Predictions of a model fitted to DFT for known or invented materials (not first-principles results).

Sn<sub>2</sub>GeMo<sub>3</sub>O<sub>12</sub> (space group Pnma, no. 62) by ML-DFT-r2SCAN => hole mass 6.3 m_e
MgBeAl2 (space group Cmcm) by ML-DFT-r2SCAN => plasma energy in r2SCAN 6.71 eV
La<sub>5</sub>Au<sub>4</sub>In (space group P4/mmm, no. 123) by ML-DFT-r2SCAN => bulk modulus 66 GPa
solid solution of tin in tantalum at a temperature of 450 K by ML-DFT-r2SCAN => free energy of segregation to grain boundaries -0.46 eV
GeCl<sub>2</sub> homobilayer by ML-r2SCAN+rVV10 (remark: this method failed a lab check) => work of separation 0.208 J/m²
SrCu<sub>2</sub>Zn<sub>5</sub> (space group Cm, no. 8) by ML-DFT-r2SCAN => predicted band gap 0.00 eV
LiCa<sub>2</sub>TcN<sub>4</sub> (space group Pmn2<sub>1</sub>, no. 31) by ML-DFT-r2SCAN => mean electron mass 2.68 electron masses
Al3Co12Ge16Pd4 (space group P4/mmm) by ML-DFT-r2SCAN => predicted band gap 0.00 eV
Ba<sub>0.5</sub>Pb<sub>0.5</sub>SnO<sub>3</sub>/Ba<sub>0.5</sub>Ca<sub>0.5</sub>SnO<sub>3</sub> heterojunction grown on KTaO<sub>3</sub>(001) by an ML model of a dielectric-dependent hybrid with spin–orbit coupling (remark: this method failed a lab check) => hole barrier from the first layer into the second 0.83 eV
K<sub>2</sub>MgPdF<sub>6</sub> (space group P-1, no. 2) by ML-r2SCAN+U => mean electron mass 7.6 electron masses
AgGaSiS4 (space group I-4), Ni on Ga's site by ML-DD-RSH-CAM (remark: further charges may be stable) => transition level above valence band (0/-1) 1.03 eV
Dy<sub>5</sub>La<sub>3</sub>N<sub>8</sub> (space group R-3m, no. 166) by ML-DFT-r2SCAN => shear modulus 99 GPa
(011) TiSi<sub>2</sub>O<sub>6</sub> surface (space group C2/c, no. 15) by ML-DFT-r2SCAN => ionization potential 8.33 eV
InP/In<sub>0.125</sub>Al<sub>0.75</sub>Ga<sub>0.125</sub>As<sub>0.8125</sub>Sb<sub>0.1875</sub> heterojunction grown on InP(001) by ML-HSE06 with spin–orbit coupling (remark: this method failed a lab check) => electron barrier from the first layer into the second 0.56 eV
monolayer Bi2Te3 on Y(0001) by ML-r2SCAN+rVV10 => unrelaxed work of separation 3.52 J/m²
InGaP<sub>2</sub>–a-Al<sub>0.8</sub>Ti<sub>0.2</sub>O<sub>1.6</sub> interface by ML-r2SCAN with hybrid band edges (remark: a learned potential made the glass; this method failed a lab check) => electron barrier 1.68 eV